crystal & space group & case & theory & remark & result \\
\hline
monolayer TiS3 on TaSe2 & - & - & ML-r2SCAN+rVV10 with HSE06 band edges & this method failed a lab check & Φ$_{Bn}$ 0.79 eV \\
SrZrTaAl2As2Ru4 & P-3m1 & Ta migration by the vacancy mechanism, path: the easiest & ML-r2SCAN on a learned potential's paths & - & barrier height for migration 3.01 eV \\